Surrogate-model predictions

| formula | symmetry | method | predicted electronic band gap [eV] |
|---|---|---|---|
| NpTl2Li2S4 | C2/m | ML-HSE06 | 2.15 |
| Sn8Cd8Sb15P | C2 | ML-HSEsol | 0.31 |
| C6H12CuN2O4 | P21/c | ML-HSE06 | 4.21 |
| Hf3Rb3N5 | Cmc2_1 | ML-GW (G0W0@r²SCAN) | 3.16 |